crystal	space group	functional	result
CoAs2S4	P42/m	ML-r2SCAN+U	vibrational Helmholtz free energy at 50 K 39.1 meV/atom
LaZr2Ru15	P2/m	ML-DFT (r2SCAN)	atomization energy per atom with SOC 6.08 eV/atom